# Values estimated by a neural network for materials that may not exist

We ran ML-r2SCAN+rVV10 on amorphous Zn12.2In11Sn8.9Ga8.5O59.3 (remark: a learned potential made the glass) and found that its formation energy E_f is -1.77 eV atom⁻¹.
We ran ML-r2SCAN+rVV10 on amorphous germanium-silicon-tellurium (18 at.% Ge, 25 at.% Si and 57 at.% Te) (remark: a learned potential made the glass) and found that its formation energy E_f is 0.05 eV atom⁻¹.
We ran ML-r2SCAN+rVV10 on amorphous Al17.3La14.5Hf8.4O50.2N9.6 (remark: a learned potential made the glass) and found that its formation energy E_f is -3.18 eV atom⁻¹.
We ran ML-r2SCAN+rVV10 on amorphous Pb/Nb-doped TiO2 (11 cation % Pb and 7 cation % Nb) (remark: a learned potential made the glass) and found that its formation energy E_f is -3.13 eV atom⁻¹.
We ran ML-r2SCAN+rVV10 on amorphous Y19Si17.5O63.5 (remark: a learned potential made the glass) and found that its formation energy E_f is -3.46 eV atom⁻¹.
When amorphous B/Si-doped HfO2 (10 cation % B and 9 cation % Si) is calculated with ML-r2SCAN+rVV10 (remark: a learned potential made the glass), the formation energy E_f is -3.55 eV atom⁻¹.
When amorphous Ti-doped Ta2O5 (21 cation % Ti) is calculated with ML-r2SCAN+rVV10 (remark: a learned potential made the glass), the formation energy E_f is -3.08 eV atom⁻¹.
We ran ML-r2SCAN+rVV10 on amorphous germanium-silicon-tellurium (27 at.% Ge, 46 at.% Si and 27 at.% Te) (remark: a learned potential made the glass) and found that its formation energy E_f is 0.14 eV atom⁻¹.